Formula  Symmetry  System  Method  Remark  Result
β-Al0.25In0.5Ga1.25O3–β-Al1.5In0.25Ga0.25O3 heterointerface, coherently strained to (010)-oriented β-Ga2O3  -  -  an ML model of a dielectric-dependent hybrid + SOC  this method failed a lab check  conduction-band offset (second layer minus the first layer) 1.29 eV
ScPd in contact with O-terminated diamond(111)  -  -  ML-DFT-r2SCAN  -  interface energy per unit area -6.64 J/m^2
BaTi0.5Ge0.5O3–YInO3 heterointerface, coherently strained to (001)-oriented BaSnO3  -  -  an ML model of a dielectric-dependent hybrid + SOC  this method failed a lab check  valence-band offset (first layer minus the second layer) 0.20 eV
Fm-3m SnTe(100) on Pm-3m SrTiO3(110)  -  -  ML-r2SCAN+rVV10 with HSE06 band edges  -  valence-band offset (film minus the substrate) 3.23 eV
amorphous Hf29.9Si3.7Al3.3O44.8N18.3  -  -  ML-r2SCAN+rVV10  a learned potential made the glass  dens. 8.77 g/cm³
Hf2 In3 Ir1  C2/m  -  ML-DFT-r2SCAN  without LO-TO splitting  maximum zone-center phonon frequency (no LO-TO splitting) 208 cm⁻¹
Gd3 N1 O1 Se2  C2/m  neutral vacancy on the N sublattice, N-rich  ML-DFT-r2SCAN  -  formation energy E_f 3.89 eV
Li9 Mn7 O16  P-1  at 300 K  ML-r2SCAN+U  -  isotopically pure κ_ph 4.3 W/(m K)
Be1 Cd4 S5  I-4  Al replacing Be  ML-r2SCAN with HSE06 band edges  further charges may be stable  E(0/+) - E_VBM 2.58 eV
Er1 O18 Pb2 Y6 Zn1 Zr2  P-1  neutral vacancy on the O sublattice, O-rich  ML-DFT-r2SCAN  -  formation energy E_f 1.29 eV
CoGa3 in contact with diamond(111)  -  -  ML-r2SCAN with HSE06 band edges  this method failed a lab check  Schottky barrier height for electrons 4.30 eV
SrGeO3–SrHf0.25Sn0.75O3 heterointerface, coherently strained to (001)-oriented CaHfO3  -  -  an ML model of a dielectric-dependent hybrid + SOC  this method failed a lab check  conduction-band offset (second layer minus the first layer) 2.58 eV
Co  P63/mmc  Ta in dilute solid solution  ML-DFT-r2SCAN  -  solution energy relative to the elemental solute -0.21 eV
Al3 Au2 Cu2 La10 Sc3  P4/mmm  -  ML-DFT-r2SCAN  -  estimated band gap E_g 0.00 eV
As2 Ge1 Ni14 P2 Si1  Pnma  (121)-oriented surface  ML-RPBE  -  adsorption energy of CO calculated with the RPBE functional -1.55 eV
Au1 B2 Mo5  I4/mcm  (001)-oriented surface  ML-RPBE  -  RPBE-calculated oxygen adsorption energy ΔE_O* -0.90 eV
amorphous GeSbSe (atomic ratio Ge:Sb:Se = 33:13:54)  -  -  ML-r2SCAN+D3  a learned potential made the glass  estimated band gap excluding tail states 1.47 eV
interface between Cu(001) and MoSi2(101)  -  -  ML-r2SCAN+rVV10  this method failed a lab check  work of separation W_sep 3.43 J/m^2
Cu1 La1 Nb2 O7  I-4m2  (116)-oriented surface  ML-DFT-r2SCAN  -  work function 4.37 eV
Ce1 Ni1 P1  P63/mmc  -  ML-DFT-r2SCAN  -  bulk elastic modulus 113 GPa
F14 K5 Sc3  P4/mnc  -  ML-DFT-r2SCAN  -  heat of formation -3.72 eV per atom
SrSnO3/LaYO3 on SrTiO3(001)  -  -  an ML model of a dielectric-dependent hybrid + SOC  this method failed a lab check  valence-band offset (first layer minus the second layer) -0.82 eV
B2 C5 Th4  C2/m  -  ML-DFT-r2SCAN  -  heat of formation -0.52 eV per atom
Ni1 O4 Sc2  Fd-3m  -  ML-r2SCAN+U  -  bulk elastic modulus 170 GPa
K3 Sb1  Fm-3m  Se replacing Sb  ML-r2SCAN+rVV10 with HSE06 band edges  further charges may be stable  E(0/+) - E_VBM 1.48 eV
Ge3 O8 Sr2  C2/m  -  ML-r2SCAN+rVV10  -  bulk elastic modulus 141 GPa
amorphous Al2O3 with a Ti3Sb overlayer, with 2 O/nm² at the interface  -  -  ML-DFT-r2SCAN  a learned potential made the glass; this method failed a lab check  EWF 3.78 eV
Al1 Cu2 Hf2 In1 Ni2  P-4m2  -  ML-DFT-r2SCAN  -  G-modulus 62 GPa
stack with a mixed oxide of lanthanum (50%) and cerium (50%) between amorphous SiO2 and amorphous HfO2  -  -  ML-DFT-r2SCAN  a learned potential made the glass; this method failed a lab check; the HfO2 is largely crystalline  threshold voltage shift ΔV_th -0.543 V
Cu2 Pd1 Sn4  R-3m  -  ML-DFT-r2SCAN  -  G-modulus 33.5 GPa
Ca2 In6 O12 Sr1  P-6  (10-11)-oriented surface  ML-DFT-r2SCAN  -  E_surf 1.35 J/m^2
Sr3AlN3  P21/c  (100) surface  ML-BEEF-vdW, on RPBE's structures  -  BEEF-vdW hydrogen adsorption energy E_ads -0.74 eV